Estimated by a model fitted to DFT

{"compound": "2H-MoS2", "space_group": "P63/mmc", "system": "Nb on Mo's site next to interstitial F", "method": "ML-predicted HSE", "remark": "shallow levels aren't counted", "double acceptor level (-1/-2) above Ev [eV]": 0.35}
{"compound": "HfO2", "space_group": "Pca21", "system": "Lu on Hf's site next to Sr on Hf's site", "method": "estimated HSE", "remark": "shallow levels aren't counted", "transition level (-1/-3) above Ev [eV]": 1.45}
{"compound": "zinc-blende GaAs", "space_group": "F-43m", "system": "Sr on Ga's site next to a vacancy of Ga", "method": "ML-HSE", "binding energy Eb (Fermi level at the conduction band minimum, positive = bound) [eV]": -0.33}
{"compound": "AlAs", "system": "molybdenum hopping between interstitial positions, doubly positive", "method": "estimated r²SCAN", "migration barrier [eV]": 1.5}
{"compound": "wurtzite AlN", "space_group": "P63mc", "system": "P on N's site next to Zn on Al's site", "method": "ML-HSE", "binding energy Eb (neutral defects, positive = bound) [eV]": 1.25}
{"compound": "α-Al2O3", "space_group": "No. 167", "system": "tantalum–yttrium complex (Ta(Al)–Y(Al))", "method": "ML-estimated HSE", "remark": "shallow levels aren't counted", "acceptor level (0/-1) above Ev [eV]": 7.16}
{"compound": "anatase TiO2", "system": "molybdenum–silicon complex (Mo(Ti)–Si(Ti))", "method": "surrogate HSE", "binding energy Eb ((Mo(Ti)–Si(Ti))^+2 formed from Mo(Ti)^+2 + Si(Ti)^0, positive = bound) [eV]": 0.21}
{"compound": "rutile SnO2", "space_group": "P42/mnm", "system": "F on O's site next to La on Sn's site", "method": "estimated HSE", "binding energy Eb ((F(O)–La(Sn))^+1 formed from F(O)^+1 + La(Sn)^0, positive = bound) [eV]": 0.65}